Output of a DFT surrogate for known or invented materials (not calculations).

At the ML-r2SCAN+rVV10 level, Cs2O(10-14)/Bi2Te3(0001) (remark: this method failed a lab check) shows a W_sep of 0.40 J/m2.